Properties predicted by machine learning (not simulated directly):

| crystal | symmetry | method | mean linear CTE at room temperature [ppm/K] |
|---|---|---|---|
| La<sub>4</sub>Mo<sub>3</sub>W<sub>3</sub> | P4/mbm, No. 127 | ML-r²SCAN | 8.0 |